These calculated values have been blurred a little, so none is exact.

We consider diffusion of interstitial P in θ-aluminum oxide (charge state +5) (remark: r2SCAN's barrier changed by +0.41 eV from the smaller supercell to the larger, so it may not be converged in the cell's size; In r2SCAN a form with the displaced host atom further from the guest, or the host further rearranged, lies up to 0.6 eV below the lowest compact form), for which the approximate DFT (r2SCAN) energy barrier for migration along [0 1 0] is 2.56 eV.
Entry for diffusion of Te-site As via Te vacancies in cadmium telluride (CdTe) (charge state +1): approximate hybrid DFT (HSE06) migration barrier in all three dimensions = about 1.38 eV.
For diffusion of interstitial Cl in rutile tin dioxide (charge state +1), the energy barrier for migration along [0 0 1] at the approximate hybrid DFT (HSE06) level of theory is 0.5 eV.
With exchange and correlation described by approximate hybrid DFT (HSE06), the migration barrier in all three dimensions for diffusion of interstitial C in bixbyite indium(III) oxide (charge state +4) is 1.69 eV.
We consider Pd migration by the interstitial mechanism in Al2O3 (C2/m, θ-phase, charge +2), for which the approximate hybrid DFT (HSE06) energy barrier for migration along [0 1 0] is 1.60 eV.
The approximate hybrid DFT (HSE06) data give the migration barrier in the (0 0 1) plane for diffusion of O-site N via O vacancies in tetragonal tin monoxide (charge state -1) (remark: In r2SCAN, at the highest saddle, a mostly filled level lies 0.15 eV above the host's conduction edge, so with that method's gap the defect may not hold this charge there) as 1.52 eV.
Question: For diffusion of interstitial Zr in zircon-type hafnium silicate (charge state +2), what is the energy barrier for migration along [0 0 1] in approximate hybrid DFT (HSE06)? Answer: 0.02 eV.
What does approximate DFT (r2SCAN) give for the migration barrier in all three dimensions of S migration by the vacancy mechanism in Si (Fd-3m, diamond-cubic, on Si's site, paired with a vacancy of Si, charge +1, unpaired electrons: 1) (remark: The lowest form's or the saddle's largest moves, in the smaller cell and then in HSE06, add up to over 0.8 Å, so HSE06's value is less sure)? about 1.74 eV.
Approximate DFT (r2SCAN) predicts the energy barrier for migration along [0 0 1] for diffusion of interstitial Ru in orthorhombic disilicon dinitride oxide (charge state +1, unpaired electrons: 3) to be 0.79 eV.
The approximate DFT (r2SCAN) value of the migration barrier in all three dimensions for diffusion of interstitial Ga in anatase titanium dioxide (charge state +3) is about 0.86 eV.
In the case of diffusion of interstitial Cu in bixbyite yttria (charge state +1) (remark: The test that the top is a first-order saddle didn't settle), the migration barrier in all three dimensions from approximate DFT (r2SCAN) is about 1.17 eV.
The approximate DFT (r2SCAN) data give the migration barrier in all three dimensions for Mg migration by the vacancy mechanism in Sc2O3 (Ia-3, bixbyite, on Sc's site, paired with a vacancy of Sc, charge -4) (remark: The guest and the vacancy have formal charges of one sign, so they may repel, and be kept together only by the definition) as about 2.6 eV.
Within approximate DFT (r2SCAN), the migration barrier in all three dimensions for diffusion of interstitial N in zinc-blende boron arsenide (charge state -1) comes to about 1.50 eV.
Applied to P migration by the interstitial mechanism in MgO (Fm-3m, rock-salt, charge -1), approximate hybrid DFT (HSE06) gives the migration barrier in all three dimensions as 0.9 eV.
Next is diffusion of interstitial As in rhombohedral lithium tantalate (charge state +3), where approximate hybrid DFT (HSE06) puts the migration barrier in all three dimensions at 3.24 eV.
The approximate DFT (r2SCAN) result for the migration barrier in all three dimensions of O migration by the vacancy mechanism in TiC (Fm-3m, rock-salt, on C's site, paired with a vacancy of C) is 3.2 eV.
